Task: estimate the ML-r2SCAN+rVV10 result for MgLa2S4 (space group Imma).
Answer: energy of formation -2.17 eV/atom

Q: What does ML-r2SCAN with HSE06's shift give for amorphous Al60Si40 oxynitride with 65% N (remark: a learned potential made the glass; this method failed a lab check)?
A: The predicted Tauc gap is 4.61 eV.

Q: What does ML-r2SCAN give for HfRuP₂ (space group P6₃/mmc)?
A: The mean linear thermal expansion at 300 K is 7.7 ppm/K.

Task: estimate the ML-r2SCAN+D3 result for amorphous As30Se38S32 (remark: a learned potential made the glass).
Answer: formation energy 0.00 eV/atom

Task: estimate the ML-HSE06 result for C₂₂H₃₂N₂O₁₁ (space group P1).
Answer: electronic permittivity 2.46

Q: What does ML-r2SCAN+U+rVV10 give for NiIrNO5 (space group Pmn21) (remark: without LO-TO splitting)?
A: The top optical phonon is 1238 cm-1.

Task: estimate the ML-r2SCAN+D3 result for a-Ga₈Ge₃₁As₂₃S₃₈ (remark: a learned potential made the glass).
Answer: predicted gap without tail states 1.54 eV

Q: What does ML-r2SCAN+rVV10 give for the In(101)–1L-GeSe interface?
A: The unrelaxed work of separation is 0.54 J/m².